Estimates, from a fitted model

For each compound: ML-estimated bandgap [eV]; ML-estimated bulk modulus [GPa]; ML-estimated thermal conductivity λ [W/(m K)]; ML-estimated Debye temperature θ_D [K]; ML-estimated volume per atom [Å³/atom]
Ba1 O8 P2 W1 (space group C2/m) | 1.9, 62, 3.6, 370, 14.00
Ge1 Te3 | 0.64, 24.5, 1.1, 160, 30.7
Al0.8In0.2P | 2.4, 83, 17, 450, 21.4
Rb4 Se15 Zr3 | 1.8, 22.4, 0.9, 180, 29.7
GaP0.1Sb0.9 | 0.75, 60, 10, 280, 27.5
Bi2SnGeSe6 | 0.58, 41.1, 0.62, 180, 27.1
Ag1 Fe1 O8 S2 | 2.2, 58, 2.4, 380, 12.48
Al6 H1 K3 O10 | 6.4, 81, 2.9, 540, 13.19
Al0.88Ga0.12As (space group F-43m) | 2.2, 74, 21, 380, 22.6
Ce1 Cs1 Se3 Zn1 | 2.4, 23.4, 0.9, 170, 31.8
InP0.91Sb0.09 | 1.1, 66, 15, 290, 26.1
As2 K2 Se6 Sn1 (space group P21/c) | 1.5, 19.5, 0.73, 170, 29.0
NaIn3Cl2O4 | 3.7, 69, 3.8, 300, 16.22
Ag1 Bi3 Br2 O4 | 2.3, 52, 0.72, 190, 19.38
Ba2YbSb0.95Ta0.05O6 | 3.7, 137, 3.7, 400, 14.64
S3 Sc1 Sm1 | 2.0, 82, 1.5, 330, 21.4